Estimates, from a fitted model

Table. ML-estimated thermal conductivity k [W m⁻¹ K⁻¹].
SbAgBr2: 0.411
Mn2.9Sn0.1O4: 3.82
Na3VSe4: 0.84
AsCd0.25Zn0.75: 1.47
Tb2GeSe5: 0.99
AgErTe2: 0.92
Ag3GaP7: 1.59
TiCCl3F3 (C2/m, No. 12): 1.68
NaLaGe2O6: 2.24
SnRh2S5 (P2/m, No. 10): 5.3
Na2Zn(SO4)2·2H2O: 1.38
Cd0.63Ca0.37Cl2: 1.36
RbHoF4: 2.21
Lu2Pd2O7: 4.98
TaPdP: 5.7
HgCl0.1As0.9F7: 0.99
Ho3Te3As5: 1.58
Li2ZrWO6: 3.40
MgF1.4H0.6: 8.5
LiBiCl4: 0.62
Nd3P4Rb3S16: 0.96
Rh3Sn8: 8.6
RbTmSiS4: 1.25
Ba0.795Eu0.207Ti1.03O2.774S0.146 (Pm-3m, No. 221): 2.16